Machine-learning estimates, not calculations

We ran ML-HSE on diffusion of interstitial Ge in θ-Al2O3 [C2/m] (+2 charge state) and found that its migration barrier is 0.87 eV.
We ran estimated HSE on diffusion of interstitial B in bixbyite Y2O3 [Ia-3] (+3 charge state) and found that its migration barrier is 2.09 eV.
When the complex formed by Mn at the Ga position and a C interstitial defect (Mn(Ga)–C(i)) in wurtzite GaN [P63mc] is calculated with estimated HSE (remark: shallow levels aren't counted), the transition level ε(0/-1) measured from the VBM is 2.55 eV.
We ran ML-HSE on B on Zr's site next to B on Zr's site in monoclinic ZrO2 [P21/c] (remark: shallow levels aren't counted) and found that its transition level ε(0/-2) measured from the VBM is 1.56 eV.
When diffusion of interstitial Ni in monoclinic HfO2 [P21/c] (+3 charge state) is calculated with ML-r²SCAN, the migration barrier is 3.57 eV.
When the complex formed by Li at the Ga position and P at the O position (Li(Ga)–P(O)) in β-Ga2O3 [C2/m] is calculated with ML-estimated HSE (remark: shallow levels aren't counted), the transition level ε(+1/-1) measured from the VBM is 2.96 eV.
We ran estimated HSE on the complex formed by C at the Ca position and a C interstitial defect (C(Ca)–C(i)) in fluorite CaF2 and found that its E_bind for C(Ca) (q = -1) + C(i) (q = -1) ⇌ (C(Ca)–C(i)) (q = -2) (energy cost of separating the pair) is 4.07 eV.
When the complex formed by Lu at the Zn position and a Co interstitial defect (Lu(Zn)–Co(i)) in zinc-blende ZnSe [F-43m] is calculated with estimated HSE (remark: shallow levels aren't counted), the transition level ε(+2/+1) measured down from the CBM is 0.46 eV.
We ran ML-predicted r²SCAN on diffusion of Cu-site F via Cu vacancies in fcc Cu [Fm-3m] and found that its migration barrier is 0.67 eV.
We ran estimated HSE on the complex formed by Li at the Be position and a Cl interstitial defect (Li(Be)–Cl(i)) in wurtzite BeO [P63mc] and found that its E_bind for Li(Be) (q = 0) + Cl(i) (q = +2) ⇌ (Li(Be)–Cl(i)) (q = +2) (energy cost of separating the pair) is 1.24 eV.
When the complex formed by Ta at the Al position and a Li interstitial defect (Ta(Al)–Li(i)) in B3 AlAs is calculated with ML-predicted HSE, the E_bind for Ta(Al) (q = 0) + Li(i) (q = +1) + e⁻ ⇌ (Ta(Al)–Li(i)) (q = 0) (energy cost of separating the pair) is 0.27 eV.
When Si on Al's site next to Ta on Al's site in wurtzite AlN [P63mc] is calculated with ML-estimated HSE, the E_bind for Si(Al) (q = +1) + Ta(Al) (q = +1) ⇌ (Si(Al)–Ta(Al)) (q = +2) (energy cost of separating the pair) is -0.38 eV.
We ran ML-predicted HSE on the complex formed by C at the Mo position and F at the S position (C(Mo)–F(S)) in 2H-MoS2 (remark: shallow levels aren't counted) and found that its transition level ε(0/-1) measured from the VBM is 0.55 eV.
When the complex formed by P at the O position and Sn at the Zn position (P(O)–Sn(Zn)) in B4 ZnO is calculated with surrogate HSE, the E_bind for Fermi energy at the valence band edge (energy cost of separating the pair) is -1.13 eV.
We ran ML-HSE on the complex formed by Sr at the Zr position and a Cl interstitial defect (Sr(Zr)–Cl(i)) in zircon-type ZrSiO4 and found that its E_bind for neutral pair from neutral constituents (energy cost of separating the pair) is 3.86 eV.
We ran surrogate r²SCAN on Sn migration by the interstitial mechanism in SiC [F-43m] (3C, charge 0) and found that its migration barrier is 2.25 eV.
When diffusion of interstitial W in diamond-cubic Si [Fd-3m] (+2 charge state) is calculated with estimated HSE, the migration barrier is 1.66 eV.
When the complex formed by Mg at the Ge position and Ti at the Ge position (Mg(Ge)–Ti(Ge)) in α-quartz GeO2 [P3121] is calculated with ML-predicted HSE (remark: shallow levels aren't counted), the transition level ε(+2/+1) measured down from the CBM is 5.11 eV.
We ran estimated HSE on diffusion of interstitial vanadium in bixbyite Sc2O3 [Ia-3] (+1 charge state) and found that its migration barrier is 1.7 eV.
When the complex formed by Nb at the Mg position and a Mn interstitial defect (Nb(Mg)–Mn(i)) in B1 MgO is calculated with estimated HSE, the E_bind for Nb(Mg) (q = +2) + Mn(i) (q = +1) ⇌ (Nb(Mg)–Mn(i)) (q = +3) (energy cost of separating the pair) is -0.36 eV.
When the complex formed by C at the O position and Ca at the In position (C(O)–Ca(In)) in cubic In2O3 is calculated with estimated HSE, the E_bind for C(O) (q = +2) + Ca(In) (q = -1) ⇌ (C(O)–Ca(In)) (q = +1) (energy cost of separating the pair) is 1.18 eV.
When Ge on La's site next to Re on La's site in hexagonal La2O3 [P-3m1] is calculated with estimated HSE, the E_bind for Ge(La) (q = -3) + Re(La) (q = -2) ⇌ (Ge(La)–Re(La)) (q = -5) (energy cost of separating the pair) is 0.26 eV.
We ran surrogate HSE on the complex formed by Li at the Al position and Mg at the Al position (Li(Al)–Mg(Al)) in rhombohedral LaAlO3 [R-3c] and found that its E_bind for Fermi energy at the conduction band edge (energy cost of separating the pair) is -0.32 eV.
When the complex formed by a Cr interstitial defect and a Li interstitial defect (Cr(i)–Li(i)) in low quartz (SiO2) is calculated with surrogate HSE, the E_bind for Cr(i) (q = +2) + Li(i) (q = +1) ⇌ (Cr(i)–Li(i)) (q = +3) (energy cost of separating the pair) is -1.65 eV.
When the complex formed by Ni on a lattice site and a C self-interstitial (Ni(C)–C(i)) in cubic diamond (C) is calculated with ML-estimated HSE (remark: shallow levels aren't counted), the transition level ε(+1/0) measured from the VBM is 1.29 eV.
We ran ML-estimated r²SCAN on diffusion of interstitial K in rutile SnO2 [P42/mnm] (+1 charge state) and found that its migration barrier is 0.5 eV.
We ran ML-r²SCAN on diffusion of Ge-site Co via Ge vacancies in diamond-cubic Ge [Fd-3m] (+2 charge state) and found that its migration barrier is 0.98 eV.
We ran ML-estimated r²SCAN on Sb migration by the vacancy mechanism in Pt [Fm-3m] (fcc, on Pt's site, paired with a vacancy of Pt) and found that its migration barrier is 1.28 eV.
When the complex formed by Ca at the Zr position and La at the Hf position (Ca(Zr)–La(Hf)) in ordered Hf0.5Zr0.5O2 [Pc] (modeled as an ordered alloy) is calculated with ML-estimated HSE, the E_bind for Fermi energy at the conduction band edge (energy cost of separating the pair) is -0.21 eV.
We ran ML-predicted r²SCAN on diffusion of interstitial W in orthorhombic YF3 [Pnma] (+3 charge state) and found that its migration barrier is 2.06 eV.
We ran surrogate HSE on diffusion of interstitial Pd in tetragonal SnO [P4/nmm] (+2 charge state) and found that its migration barrier is 0.94 eV.
We ran estimated HSE on diffusion of interstitial Mo in zinc-blende BAs [F-43m] (+1 charge state) and found that its migration barrier is 2.73 eV.